Estimated by a model fitted to DFT

At the ML-estimated r²SCAN+rVV10 level, monoclinic TaSb2(001) grown on C15 YNi2(100) shows a separation work of 2.98 J m-2.